Estimated by a model fitted to DFT

At the ML-predicted HSE06 level, Fe migration by the vacancy mechanism in SiC (P63mc) (4H, on Si's site, paired with a vacancy of Si, charge 0) shows a migration barrier of 5.07 eV.